## litharge-type SnO (001)/CoAl (110) interface
ML-r2SCAN+rVV10 with HSE06 band edges results
n-type Schottky barrier height: -0.23 eV

## Hf(0001) on SiO2(001) (α-cristobalite structure)
ML-r2SCAN+rVV10 with HSE06 band edges results
n-type Schottky barrier height: 2.70 eV